In2CdSiN4 (Pmn21)
functional: ML-DD-RSH-CAM with spin-orbit coupling
estimated energy band gap: 2.12 eV

Ta(110) on a rock salt-structured BaO(001) substrate
functional: ML-r²SCAN+rVV10 with HSE06 band edges
Φ_Bn: -0.15 eV